Estimated by a model fitted to DFT

estimated r2SCAN+rVV10 predicts that a NiSb(10-10)/hexagonal C(0001) stack has a separation work of 0.32 J m⁻².